Surrogate-model predictions

compound	functional	remark	work of separation [J/m2]
Pnnm PtO2(010) on P42/mnm GeO2(110)	surrogate r2SCAN+rVV10	-	0.36
Ni3P (100)/BaAg2 (121) junction	surrogate r2SCAN+rVV10	-	2.11
CuZn(110) on TiSi2(111) (C49 structure)	surrogate r2SCAN+rVV10	this method has passed no lab check, and failed one on pairs that react	2.31
R-3m Bi4Se3(0001) on P63/mmc V2AlC(0001)	surrogate r2SCAN+rVV10	-	2.66
P-31m Li2ZrF6(10-11) on Cmcm MgTi2O5(001)	surrogate r2SCAN+rVV10	-	0.75
LiBr (100)/LiRhO2 (10-14) junction	surrogate r2SCAN+rVV10	-	0.72
YMg (111)/TmMg (110) junction	surrogate r2SCAN+rVV10	-	1.89
TaGe2 (10-11)/Ag (110) junction	surrogate r2SCAN+rVV10	-	1.91